Estimates, from a fitted model

Dy2.97Eu0.03Al0.5SiS7 (room temperature) — ML-estimated band-gap energy: 2.7 eV
HoPtSb (room temperature) — ML-estimated band-gap energy: 0.27 eV
CsNa2BS3 (room temperature) — ML-estimated band-gap energy: 3.6 eV
NaIn(ClO3)4 (room temperature) — ML-estimated band-gap energy: 5.5 eV